# Surrogate-model predictions for known or invented materials (not simulated directly)

1. CoSiO3 (Pm-3m): ML-r²SCAN0 ion-clamped dielectric constant 3.39
2. CaCdPb2Br8 (Pm-3m): ML-r2SCAN meta-GGA formation enthalpy -1.30 eV per atom
3. MgVB4 (Pbam), (110) surface: ML-r2SCAN meta-GGA γ_surf 2.60 J/m2
4. Ba1 C4 Ce2 F1 Li1 O12 (P6₃/mmc): ML-HSE06 hybrid DFT estimated band gap 4.57 eV
5. rhombohedral HgIn(011̄2) on top of tetragonal NbP(001): ML-r²SCAN+rVV10 (remark: this method failed a lab check) ideal work of separation (W_sep) 2.88 J/m2
6. Ba1 F7 Sb1 (P2₁/c), (0 1 0)-oriented surface: ML-r2SCAN meta-GGA ionization energy 9.64 eV
7. P3 S1 Sc4 (Pm3̄m): ML-r2SCAN meta-GGA plasma frequency 4.00 eV
8. Ca2 O6 Sb1 Tm1 (Imm2), (0 1 0)-oriented surface: ML-r2SCAN meta-GGA γ_surf 1.32 J/m2
9. amorphous As25Te75: ML-r²SCAN with HSE06's shift (remark: a learned potential made the glass; this method failed a lab check) estimated Tauc optical gap 0.62 eV
10. amorphous Ge-Si-Se (22 at.% Si and 17 at.% Se, balance Ge): ML-r²SCAN+rVV10 (remark: a learned potential made the glass) formation energy E_f 0.07 eV per atom
11. As16 Be8 Ga1 Mg7 (I4̄), (1 1 4)-oriented surface: ML-r2SCAN meta-GGA γ_surf 0.66 J/m2
12. amorphous Si-Te-Nb-Sb (32 at.% Te, 26 at.% Nb and 10 at.% Sb, balance Si): ML-r²SCAN with HSE06's shift (remark: a learned potential made the glass; this method failed a lab check) estimated Tauc optical gap 1.38 eV